A fitted model's guesses for possibly hypothetical materials (not first-principles results).

With ML-r2SCAN, we obtain for SnFeMn (#12) a magnitude of the spin polarization at the Fermi level of 2 %.